These calculated values have been blurred a little, so none is exact

With approximate HSE06, we obtain for a single Ca atom replacing Hf paired with Al on the Hf sublattice at nearest-neighbour distance in monoclinic HfO2 (P21/c) a binding energy for E_F pinned at the conduction band's bottom of 0.02 eV.
With approximate r2SCAN, we obtain for Ga on interstitial sites in charge state +3 in θ-Al2O3 a migration barrier (along [0 1 0]) of 0.39 eV.